Estimated by a model fitted to DFT

Q: What does surrogate hybrid DFT (HSE06) give for the nickel-oxygen pair (Ni_i–O_N) in w-AlN?
A: The pair binding energy (neutral defects, positive means attraction) is 1.05 eV.

Task: estimate the surrogate hybrid DFT (HSE06) result for Cd on W's site next to Cd on W's site in 2H-WS2 in P63/mmc.
Answer: pair binding energy (Fermi energy at mid-gap, positive means attraction) 0.18 eV

Task: estimate the estimated hybrid DFT (HSE06) result for the copper-carbon pair (Cu_i–C_O) in monoclinic Ga2O3.
Answer: pair binding energy (C_O′′ + Cu_i^{•} -> (C_O-Cu_i)′, positive means attraction) 1.99 eV

Task: estimate the ML-predicted hybrid DFT (HSE06) result for the tantalum-indium pair (Ta_Ge–In_Ge) in tetragonal GeO2.
Answer: pair binding energy (In_Ge^{×} + Ta_Ge^{•} -> (In_Ge-Ta_Ge)^{•}, positive means attraction) 0.25 eV

Task: estimate the estimated hybrid DFT (HSE06) result for Vac_Zn-mediated Nb_Zn diffusion in wurtzite ZnO in P63mc, No. 186 (q=-2).
Answer: migration barrier 1.42 eV

Q: What does ML-estimated hybrid DFT (HSE06) give for C on Be's site next to Li on Be's site in wurtzite BeO in P63mc (remark: shallow levels aren't counted)?
A: The trap level Et − Ev (3−/5−) is 9.23 eV.

Task: estimate the ML-predicted hybrid DFT (HSE06) result for the carbon-yttrium pair (C_i–Y_Zr) in monoclinic ZrO2.
Answer: pair binding energy (Y_Zr′ + C_i^{•} -> (Y_Zr-C_i)^{×}, positive means attraction) 0.47 eV

Task: estimate the ML-hybrid DFT (HSE06) result for Si on C's site next to interstitial Cr in C in Fd-3m (remark: shallow levels aren't counted).
Answer: trap level Et − Ev (0/−) 4.6 eV

Task: estimate the estimated hybrid DFT (HSE06) result for the sulfur-bromine pair (S_O–Br_O) in bixbyite In2O3.
Answer: pair binding energy (Br_O^{•} + S_O^{••••••} -> (Br_O-S_O)^{•••••••}, positive means attraction) -1.36 eV

Q: What does ML-estimated hybrid DFT (HSE06) give for the silicon-niobium pair (Si_Hf–Nb_Si) in zircon-type HfSiO4?
A: The pair binding energy (Nb_Si^{×} + Si_Hf^{×} -> (Nb_Si-Si_Hf)^{×}, positive means attraction) is 1 eV.

Task: estimate the estimated hybrid DFT (HSE06) result for the hydrogen-tin pair (H_i–Sn_Si) in β-Si3N4 (remark: shallow levels aren't counted).
Answer: trap level Et − Ev (+/−) 2.87 eV

Q: What does estimated hybrid DFT (HSE06) give for the zirconium-germanium pair (Zr_Si–Ge_Si) in Si-I?
A: The pair binding energy (Ge_Si^{×} + Zr_Si^{×} -> (Ge_Si-Zr_Si)^{×}, positive means attraction) is 0.08 eV.